Q: What does ML-r2SCAN give for the (110) surface of IrPd [Pm-3m]?
A: The tensile surface stress averaged over directions is 2.81 N/m.

Q: What does ML-r2SCAN give for Ho2H3O8(100) [P2_1/c]?
A: The tensile surface stress averaged over directions is 0.78 N/m.

Task: estimate the ML-r2SCAN result for Th9Ir2S9O12(213) [I4/mmm].
Answer: tensile surface stress averaged over directions 1.77 N/m

Q: What does ML-r2SCAN give for Ba2V2S7(100) [P-1]?
A: The tensile surface stress averaged over directions is 0.30 N/m.

Q: What does ML-r2SCAN give for ordered Mg0.5Hg0.5S(100) [P-4m2]?
A: The tensile surface stress averaged over directions is 0.09 N/m.

Task: estimate the ML-r2SCAN result for Pa2In3Sn8Au4(001) [Pmma].
Answer: tensile surface stress averaged over directions 0.63 N/m

Q: What does ML-r2SCAN give for ordered Si0.5Ge0.5(110) [P2_13]?
A: The tensile surface stress averaged over directions is 0.60 N/m.

Q: What does ML-r2SCAN give for HfZn3Cu6Ag2Au(110) [I4mm]?
A: The tensile surface stress averaged over directions is 1.81 N/m.